ML estimates for possibly hypothetical materials.

Li14Mn2O9 (P-3, No. 147), lithium diffusion via vacancies, ion charge: 1, path: the easiest; ML-r2SCAN+U on a learned potential's paths; migration barrier 0.6 eV
NiSi(111) contact on Bi2Te3(0001); ML-r2SCAN+rVV10 with HSE06 band edges (remark: this method failed a lab check); electron barrier height -0.7 eV
CdSe (F-43m), interstitial Li; an ML model of the study of a defect (r2SCAN, against HSE06's band edges) (remark: further charges may be stable); defect formation energy (DFE) with E_F at the center of the band gap, under defect-favoring growth conditions -0.4 eV
ferroelectric orthorhombic HfO2(100) with a BaO(100) overlayer; ML-r2SCAN+rVV10 with HSE06 band edges; valence band discontinuity ΔE_v (positive if higher in BaO) 1.7 eV
KNaV2O6 (C2/c, No. 15); ML-r2SCAN meta-GGA; effective mass of a hole (m*_h) 9 m₀
junction between BaTiO3 and BaZrO3 grown on SrZr0.75Sn0.25O3(001); an ML model of a dielectric-dependent hybrid+SOC (remark: this method failed a lab check); valence band discontinuity ΔE_v (positive if higher in BaTiO3) 0.7 eV
Ni2SbP (P-6m2, No. 187); ML-r2SCAN+rVV10; B_0 152 GPa
Tb2Te2PF (Pca21, No. 29); ML-r2SCAN meta-GGA; effective mass of electrons 0.4 m₀
junction between β-Al1.25In0.25Ga0.5O3 and β-Al0.5In0.25Ga1.25O3 grown on β-Ga2O3(010); an ML model of a dielectric-dependent hybrid+SOC (remark: this method failed a lab check); conduction band discontinuity ΔE_c (positive if higher in β-Al0.5In0.25Ga1.25O3) -0.5 eV
Fe62Sc38 glass; ML-r2SCAN meta-GGA (remark: a learned potential made the glass); mass per unit volume 5.3 g cm⁻³
W4O5(PO4)4 (P1, No. 1); ML-r2SCAN+U; B_0 60 GPa
amorphous P2O5 on InP; ML-r2SCAN with hybrid band edges, after melting in r2SCAN (remark: this method failed a lab check); conduction-band offset ΔE_c (P2O5 relative to InP) 4.8 eV
rhombohedral LaAlO3(11-20) with a Si3Ge(112) [diamond structure (110)] overlayer; ML-r2SCAN+rVV10 with HSE06 band edges; valence band discontinuity ΔE_v (positive if higher in Si3Ge) 4.4 eV
Ho3SnTe2 (C2/m, No. 12), neutral missing tellurium atom, Te-rich regime; ML-r2SCAN meta-GGA; formation energy 4.3 eV
Th3B2C3(110) surface (P2/m, No. 10); ML-r2SCAN meta-GGA; WF 2.5 eV
junction between In0.875Ga0.125As and Al0.25Ga0.75As0.0625Sb0.9375 grown on In0.375Al0.625As(001); ML-HSE06+SOC (remark: this method failed a lab check); valence band discontinuity ΔE_v (positive if higher in In0.875Ga0.125As) -0.6 eV
Rb3Y3Te2Se4 (P-3m1, No. 164); ML-r2SCAN+rVV10; predicted energy band gap 1.6 eV
Tb2O2Te(103) on top of SiGe(110), lattice match 2; ML-r2SCAN+rVV10 (remark: this method failed a lab check); ideal work of separation (W_sep) 1.1 J m⁻²
MgZn3O4 (Pmn21, No. 31), carriers: holes; ML-HSE06 with spin-orbit coupling where it matters, averaged at 300 K, over all directions; ⟨m_h*⟩ (HSE06) 2.2 m₀
Zn4MnSe4S(010) surface (Imm2, No. 44); ML-r2SCAN meta-GGA; E_surf 0.4 J m⁻²
Rh(001)/scheelite-structured HfGeO4(001) stack; ML-r2SCAN+rVV10 with HSE06 band edges; electron barrier height 2.4 eV
Sr4ScTaGe7O22 (P63/mmc, No. 194), temp. 300 K; ML-r2SCAN meta-GGA; monoisotopic lattice thermal conductivity 2.4 W/(m·K)
Sr3TiO6 (P21/c); ML-HSE06 hybrid DFT; predicted energy band gap 4.1 eV
CuI3 (P2/c, No. 13); ML-r2SCAN+rVV10; E_f -0.1 eV atom⁻¹